Output of a DFT surrogate:

Within ML-r2SCAN, the (111) surface of Pd4P3 (space group I-43d) is found to have a specific surface energy of 0.69 J/m^2.

Within an ML model of a dielectric-dependent hybrid+SOC, KTa0.5Sb0.5O3/SrZrO3 on LSAT(001) (remark: this method failed a lab check) is found to have a CBO (second layer − the first layer) of 0.66 eV.

a BiZr electrode on amorphous Al2O3 was studied in ML-r2SCAN (remark: a learned potential made the glass; this method failed a lab check), where its effective gate work function φ_m,eff equals 4.00 eV.

Al(001) on Ti-terminated 312 MAX-type Ti3SiC2(0001) was studied in ML-r²SCAN+rVV10 (remark: this method failed a lab check), where its work of separation equals 3.94 J/m^2.

Within ML-GW (G0W0@r²SCAN), La2MgMoO6 (lanthanum magnesium molybdenum oxide) (space group P-1, No. 2) is found to have an estimated band gap E_g of 1.55 eV.

VAlGe2 (vanadium aluminum germanide) (space group I4/mmm, No. 139) was studied in ML-r2SCAN, where its E_form equals -0.05 eV per atom.

Within ML-r²SCAN+rVV10 with HSE06 band edges, Ni(111) on LiCl(110) (rock salt structure) is found to have an n-type Schottky barrier height of 3.70 eV.

Within ML-HSE06+SOC, an Al0.8125Ga0.1875P0.375Sb0.625/In0.6875Al0.125Ga0.1875As heterostructure (substrate: InP(001)) (remark: this method failed a lab check) is found to have a CBO (second layer − the first layer) of -0.76 eV.

LaN(100)/MgTe2(100) was studied in ML-r²SCAN+rVV10 (remark: this method failed a lab check), where its work of separation equals 0.59 J/m^2.

Within ML-r2SCAN, melt-quenched amorphous B2O3-CaO-Al2O3 (molar ratio 46.3:37.4:16.3) (remark: a learned potential made the glass) is found to have a DC dielectric constant of 6.82.

PbHgO2 (lead mercury oxide) (space group R-3m, No. 166) was studied in ML-DD-RSH-CAM, where its estimated band gap E_g equals 2.53 eV.

Within ML-r2SCAN, a dilute Ba solute in Mo (space group Im-3m) is found to have a heat of solution ΔH_sol from the pure element of 6.23 eV.

Within ML-r2SCAN, YGdO3 (yttrium gadolinium oxide) (space group R3c, No. 161) is found to have an electron effective mass m* of 1.46 mₑ.

Selenium-site iodine in BaSe3 (barium triselenide) (space group P-421m, No. 113) was studied in ML-r²SCAN+rVV10 with HSE06 band edges (remark: further charges may be stable), where its E(+/0) - E_VBM equals 0.97 eV.

Within ML-r2SCAN, melt-quenched amorphous SiO2-Al2O3-Y2O3 (molar ratio 76.5:14.2:9.3) (remark: a learned potential made the glass) is found to have a formation energy E_f of -3.09 eV per atom.

Within ML-r²SCAN with HSE06 band edges, an oxygen monovacancy in ScNbO4 (scandium niobate) (space group P21212, No. 18) (in the growth that favours it most) (remark: further charges may be stable) is found to have a defect formation energy E^f for a mid-gap Fermi level of -0.66 eV.

Within ML-HSE06+SOC, an In0.3125Al0.125Ga0.5625P/GaP0.6875As0.3125 heterostructure (substrate: GaAs(001)) (remark: this method failed a lab check) is found to have a VBO (first layer − the second layer) of -0.29 eV.

a ScSb(100) contact on BaHfN2(001) was studied in ML-r²SCAN+rVV10 with HSE06 band edges (remark: this method failed a lab check), where its n-type Schottky barrier height equals 1.27 eV.

Within ML-r²SCAN+rVV10, a (001)-oriented perovskite yttrium chromite surface is found to have a VBM depth below vacuum of 4.99 eV.

Within ML-r2SCAN, K2Zr3N4Te (space group P4/nmm, No. 129) is found to have a hole eff. mass of 0.55 mₑ.

Se vacancy in SnIrSe (space group P21) was studied in ML-r²SCAN with HSE06 band edges (remark: further charges may be stable), where its E(0/−) - E_VBM equals 0.73 eV.

Within ML-r²SCAN on a learned potential's paths, migration of the rhodium vacancy in Rh7B3 (rhodium boride) (space group P63mc, No. 186) (path: the easiest) is found to have an E_m of 1.68 eV.

Within ML-r²SCAN with hybrid band edges, the amorphous Y0.6P0.4O1.9/GaSb insulator-semiconductor interface (remark: a learned potential made the glass; this method failed a lab check) is found to have a CBO (insulator − the semiconductor) of 3.18 eV.

PtGa2SiS6 (space group C2/c, No. 15) was studied in ML-HSE06, where its ε_∞ equals 6.28.